Estimated by a model fitted to DFT

ML-estimated HSE06 gives the nearest-neighbour configuration of Be at an interstitial site and one Y atom in place of a host Si atom in β-Si3N4 a complex binding energy, Y_Si(-1) + Be_i(0) → Y_Si–Be_i(-1) of 0.55 eV. ML-HSE06 gives Zr substituting for Mo with the P_Mo substitutional defect as its nearest neighbour in bulk 2H-MoS2 a pair binding energy (P_Mo(0) + Zr_Mo(-2) → P_Mo–Zr_Mo(-2)) of 0.26 eV. ML-predicted HSE06 predicts that one Al atom in place of a host La atom directly beside the Sb-on-La substitution in hexagonal La2O3 (space group P-3m1) has a binding energy (positive if they attract) (Al_La(-1) + Sb_La(-2) → Al_La–Sb_La(-3)) of 0.19 eV. ML-predicted HSE06 gives a Ge atom occupying a Sn site next to a missing Sn atom in alpha-SnO (space group P4/nmm) a neutral binding energy of 0.32 eV.